Formula & Space group & Method & Frohlich constant for electrons \\
\hline
CaNb$_2$O$_9$Sr$_3$ & P-3m1, no. 164 & ML-r2SCAN & 3.46 \\
CaSr3Te4 & Pm-3m & ML-r2SCAN+rVV10 and r2SCAN & 1.41 \\
GaInMgSe$_3$Te & P1, no. 1 & ML-r2SCAN+rVV10 and r2SCAN & 0.52 \\
Y3AlSe6 & Cmc21 & ML-r2SCAN+rVV10 and r2SCAN & 1.55 \\